# A fitted model's guesses for possibly hypothetical materials (not calculations)

Task: estimate the ML-r2SCAN+rVV10 with HSE06 band edges result for single-layer BiOI contacted by Sc (10-10) (remark: this method failed a lab check).
Answer: φBn -0.72 eV

Task: estimate the ML-r2SCAN+rVV10 with HSE06 band edges result for the CaGa₄O₇ (100) (C2/c)/Nb₂O₅ (100) (C2/c) heterointerface.
Answer: valence band step from Nb₂O₅ to CaGa₄O₇ 0.24 eV